Estimates for ideal, clean interfaces

CuAu(101) on Al-ended LiAlO2(101) (γ-LiAlO2 structure) was studied in ML-r2SCAN+rVV10 (remark: this method failed a lab check: a work of adhesion's change between two substrates), where its work of separation equals 1.17 J/m^2.

Within ML-r2SCAN+rVV10, cubic SnTe(110) covered by rhombohedral PdCoO2(0001) (remark: this method failed a lab check: work of separation) is found to have a work of separation of 2.59 J/m^2.